Learned estimates of DFT results for real and hypothetical materials (not first-principles results)

When YMn3FeCo3Si in Cmmm is calculated with ML-r2SCAN meta-GGA, the electrical resistivity at 300 K is 58 μΩ-cm.
When the (01-1) surface of LaBi4PSe3S6 in P-1 is calculated with ML-r2SCAN meta-GGA, the ionisation energy is 5.58 eV.
When cubic Mn2N7Ti6 in Fm-3m is calculated with ML-DFT (PBEsol), the bulk modulus B is 282 GPa.
When Pt(001) on VB(111) (CrB structure) is calculated with ML-r2SCAN+rVV10 (remark: this method failed a lab check), the work of separation is 5.03 J m-2.